crystal & space group & system & method & remark & result \\
\hline
AgVO$_{3}$·H$_{2}$O & Pnma & oxygen-site nitrogen & ML-r2SCAN+rVV10 with HSE06 band edges & further charges may be stable & transition level ε(1+/0) measured from the VBM 0.8 eV \\
MnPS3 & P-31m & - & ML-PBEsol+U & - & static k value 9 \\
YScRuPt intermetallic & P4mm & - & ML-r²SCAN & - & ω$_{p}$ 3.9 eV \\
AsCa$_{3}$P & Cmce & - & ML-r2SCAN+rVV10 & - & m$_{e}$* 0.6 mₑ \\
barium calcium silicide (BaCaSi) & Pnma & (101) face, from the bulk band edges & ML-r²SCAN & - & ionization energy 2.4 eV \\
nickel palladium sulfide (Ni$_{2}$PdS$_{4}$) & Imma & - & ML-r2SCAN+rVV10 & - & estimated E$_{gap}$ 0.0 eV \\
a-Al$_{2}$O$_{3}$-SiO$_{2}$-GeO$_{2}$ (35.4 mol% GeO$_{2}$ and 26.6 mol% Al$_{2}$O$_{3}$, balance SiO$_{2}$) & - & - & ML-r2SCAN with HSE06's shift & a learned potential made the glass; this method failed a lab check & estimated Tauc gap 5.1 eV \\
iron boride (Fe$_{6}$B) & P4$_{2}$/nmc & - & ML-r²SCAN & - & ΔH$_{f}$ 0.0 eV atom⁻¹ \\
calcium manganese oxide (Ca$_{3}$MnO$_{4}$) & Pmmm & - & ML-r2SCAN+U & - & hole mass 5 mₑ \\
Th$_{3}$La$_{2}$Mg$_{5}$ intermetallic & Ibam & (210) face & ML-r²SCAN & - & vacuum work function 3.3 eV \\
BiSc$_{0.25}$Al$_{0.75}$O$_{3}$/Ag$_{0.5}$K$_{0.5}$TaO$_{3}$ heterojunction, coherently strained to (001)-oriented SrTiO$_{3}$ & - & - & an ML model of a dielectric-dependent hybrid with spin–orbit coupling & this method failed a lab check & valence band offset ΔE$_{v}$ (positive if lower in K$_{0.5}$Ag$_{0.5}$TaO$_{3}$) 0.4 eV \\
Rb3GaV2O8 & P-3m1 & - & ML-r²SCAN & - & m$_{e}$* 6 mₑ \\
scandium zirconium oxide (Sc$_{6}$Zr$_{2}$O) & C2/m & - & ML-r²SCAN & - & K$_{0}$ 75 GPa \\
Ga$_{0.5}$In$_{0.5}$As/InAs heterojunction, coherently strained to (001)-oriented InP & - & - & ML-HSE06 with spin–orbit coupling & this method failed a lab check & valence band offset ΔE$_{v}$ (positive if lower in InAs) -0.1 eV \\
RhO$_{2}$/Cd$_{2}$SeTe(001) stack & - & - & ML-r²SCAN & - & specific interface energy γ$_{i}$ -0.3 J/m² \\
I4/mmm BaO$_{2}$(001) contacted by Cmcm LaRh(010) & - & - & ML-r2SCAN+rVV10 with HSE06 band edges & this method failed a lab check & Schottky barrier Φ$_{n}$ 0.7 eV \\
Bi$_{16}$CsLaO$_{50}$W$_{8}$ & C2/c & - & ML-r2SCAN and r2SCAN+rVV10 & - & static k value 45 \\
Cd$_{0.5}$Zn$_{0.5}$Se/In$_{0.375}$Al$_{0.625}$As$_{0.75}$P$_{0.25}$ heterojunction, coherently strained to (110)-oriented GaSb & - & - & ML-HSE06 with spin–orbit coupling & this method failed a lab check & conduction band offset ΔE$_{c}$ (positive if lower in Zn$_{0.5}$Cd$_{0.5}$Se) 0.3 eV \\
SrIr2Pt & R-3m & - & ML-r²SCAN & - & ω$_{p}$ 3.0 eV \\
F$_{6}$RhSi & P$\bar{1}$ & - & ML-PBEsol+U & - & static k value 4.8 \\
zinc tin oxide (Zn$_{2}$SnO$_{4}$) & Imma & hydrogen interstitial & an ML model of the study of a defect (r2SCAN, against HSE06's band edges) & further charges may be stable & formation energy of the defect with the Fermi level at mid-gap, under growth conditions that favour it 0.0 eV \\
amorphous Co56Fe24B20 & - & - & ML-r²SCAN & a learned potential made the glass & volumetric mass density 8.1 g/cm³ \\
Fm-3m CaF2(110) on Fm-3m MnSe(100) & - & - & ML-r2SCAN+rVV10 with HSE06 band edges & - & valence band offset ΔE$_{v}$ (positive if lower in MnSe) -6.1 eV \\
BaGeO$_{4}$Pb & P2$_{1}$2$_{1}$2$_{1}$ & (012) face & ML-r²SCAN & - & E$_{surf}$ 0.6 J/m² \\
Cu$_{2}$As/GaAs(100) stack & - & - & ML-r2SCAN with HSE06 band edges & this method failed a lab check & Schottky barrier Φ$_{n}$ 0.8 eV \\
LaPb$_{3}$/Ge(111) stack & - & - & ML-r2SCAN with HSE06 band edges & this method failed a lab check & Schottky barrier Φ$_{n}$ 0.4 eV \\
bcc Cr & - & dilute Rh impurity & ML-r²SCAN & - & heat of solution with respect to the pure elemental solute 0.2 eV \\
iron cobalt molybdenum oxide (Fe$_{2}$Co$_{3}$Mo$_{2}$O$_{10}$) & P1 & - & ML-HSE06, on the structure from r2SCAN+U & - & optical permittivity ε$_{opt}$ 5.6 \\
C$_{4}$N$_{6}$Ni & P4$_{2}$/mnm & - & ML-r2SCAN and HSE06 & - & static k value 3.8 \\
thallium bismuth iodide (Tl$_{3}$BiI$_{6}$) & C2 & - & ML-r2SCAN+rVV10 & - & m$_{e}$* 0.5 mₑ \\
lithium magnesium tin telluride (Li$_{2}$MgSnTe$_{4}$) & P4$_{2}$/m & - & ML-HSE06+D3 & - & estimated E$_{gap}$ 1.7 eV \\
Sm$_{3}$Eu$_{2}$H$_{15}$C$_{15}$O$_{30}$ & P$\bar{1}$ & - & ML-r²SCAN & - & ΔH$_{f}$ -1.5 eV atom⁻¹ \\